Calculated results with some random noise added

According to approximate HSE06 hybrid DFT, a C–H defect pair (C_N–Hᵢ) in hexagonal GaN has a binding energy (> 0 is attractive) for Fermi level at the conduction band minimum of 0.42 eV. At the approximate HSE06 hybrid DFT level, Zr on Hf's site next to a vacancy of O in monoclinic HfO2 (P21/c) shows a binding energy (> 0 is attractive) for neutral pair from neutral constituents of 0.24 eV. According to approximate HSE06 hybrid DFT, a La–Y defect pair (La_Zr–Y_Hf) in ordered Hf₀.₅Zr₀.₅O₂ (Pc) (ordered arrangement of the alloy atoms) (remark: the host may rearrange around La_Zr–Y_Hf(+2); the host may rearrange around La_Zr(+1); the host may rearrange around Y_Hf(+1)) has a binding energy (> 0 is attractive) for (La_Zr–Y_Hf)•• formed from La_Zr• + Y_Hf• of 0.8 eV. According to approximate HSE06 hybrid DFT, an Au–Mn defect pair (Au_Si–Mnᵢ) in c-Si has a binding energy (> 0 is attractive) for (Au_Si–Mnᵢ)× formed from Au_Si′ + Mnᵢ• of 1.58 eV. According to approximate HSE06 hybrid DFT, a Cl–vacancy defect pair (Cl_C–V_C) in 4H-SiC (P6₃mc) (remark: Cl_C–v_C(+1) has rearranged away from the named sites) has a binding energy (> 0 is attractive) for (Cl_C–V_C)• formed from Cl_C• + V_C× of 2.98 eV. According to approximate HSE06 hybrid DFT, a Hf–S defect pair (Hf_Si–S_O) in α-quartz SiO₂ (remark: some electrons of Hf_Si–S_O(-2) may be the host's own; the host may rearrange around Hf_Si–S_O(-2)) has a binding energy (> 0 is attractive) for (Hf_Si–S_O)′′ formed from Hf_Si′ + S_O× + e⁻ of 1.72 eV. At the approximate HSE06 hybrid DFT level, a Be–F defect pair (Be_Ga–F_O) in β-Ga₂O₃ (C2/m) shows a binding energy (> 0 is attractive) for (Be_Ga–F_O)× formed from Be_Ga′ + F_O• of 0.88 eV.